Output of a DFT surrogate (not simulated directly):

Compound  Space group  Case  Theory  Remark  Result
tetragonal K₂Nb₂P₂Te  I4/mmm  -  ML-PBEsol  -  bulk modulus 41 GPa
cubic LiBeAs  F-43m  copper-for-beryllium substitution  ML-r2SCAN+rVV10 with HSE06 band edges  further charges may be stable  acceptor ionization energy (0/−) 0.2 eV
monoclinic Al₂Ge₂O₇  C2/c  nickel-for-aluminum substitution  ML-r2SCAN with HSE06 band edges  further charges may be stable  acceptor ionization energy (0/−) 2.7 eV
monoclinic InSbWO₇  P2₁/c  -  ML-r²SCAN  -  enthalpy of formation -1.9 eV atom⁻¹
KCuO₂(010) (Cmcm)/Bi₂O₂Se(112) (I4/mmm) interface  -  -  ML-r2SCAN+rVV10 with HSE06 band edges  -  VBO (KCuO₂ relative to Bi₂O₂Se) -1.3 eV
rhombohedral YHBrCl  R3m  -  ML-r2SCAN+rVV10  -  CBM effective mass 1.7 m_e
monoclinic ordered K₂AgAs₀.₅P₀.₅  P2₁/m  -  ML-r2SCAN+rVV10  -  enthalpy of formation -0.5 eV atom⁻¹
monoclinic RbGd₂Si₃Bi₃F₂₈  P2₁  -  ML-r²SCAN  -  hole effective mass m_h* 11 m_e
monoclinic Cd₄Pd₃PbI₄Br₁₂(111) surface  C2/c  -  ML-r²SCAN  -  ionization energy 6.3 eV
monoclinic Mg₂H₇Rh  C2  -  ML-r2SCAN+rVV10  -  bulk modulus 48 GPa
monoclinic Sr₃Mo₂O₇  Cc  -  ML-r2SCAN+U+rVV10  -  bulk modulus 151 GPa
GaSb₀.₅As₀.₅/In₀.₅Al₀.₅As₀.₀₆₂₅P₀.₉₃₇₅, (001) orientation, at the in-plane lattice constant of GaAs  -  -  ML-HSE06 + spin-orbit coupling  this method failed a lab check  CBO (In₀.₅Al₀.₅As₀.₀₆₂₅P₀.₉₃₇₅ relative to GaAs₀.₅Sb₀.₅) 0.0 eV
amorphous GaSb₄  -  -  ML-r2SCAN+rVV10  a learned potential made the glass  E_form 0.1 eV atom⁻¹
tetragonal Ni₂PdPt₅  I-42m  -  ML-r²SCAN  -  plasma energy 4.8 eV
ScRe₂/Cd₂SeTe(001)  -  -  ML-r2SCAN with HSE06 band edges  this method failed a lab check  Schottky barrier Φ_n -0.1 eV
monoclinic Y₂Pd₂Si₃  Cm  -  ML-r²SCAN  -  resistivity ρ at 300 K 45 μΩ cm
monoclinic ordered In₀.₂₅Ga₀.₇₅Sb  C2  -  ML-r2SCAN+rVV10  -  CBM effective mass 0.05 m_e
rhombohedral RbDyS₂  R-3m  dysprosium vacancy, optimal growth conditions for forming the defect  ML-r2SCAN+rVV10 with HSE06 band edges  further charges may be stable  formation energy (E_F = E_g/2) 2.8 eV
triclinic Sr₂CoWO₆  P-1  -  ML-HSE06  -  estimated band gap E_g 3.1 eV
hexagonal Nd₃NiGaSe₇  P6₃  -  ML-r²SCAN  -  hole effective mass m_h* 2.1 m_e
orthorhombic Nb₃Co₂P₄  Pnma  -  ML-r2SCAN, quasi-harmonic to first order  -  r2SCAN-calculated average linear thermal expansivity at T = 300 K 8 ×10⁻⁶ K⁻¹
Zr2CoAl8  P4/mmm  (001) surface  ML-r²SCAN  -  *OH adsorption energy ΔE from r2SCAN -1.5 eV
V3Pd on SiGe(110)  -  -  ML-r²SCAN  -  interfacial energy per unit area (γ_int) 0.3 J m⁻²
Ta(110)/BaO(001)  -  -  ML-r2SCAN+rVV10 with HSE06 band edges  -  Schottky barrier Φ_n -0.1 eV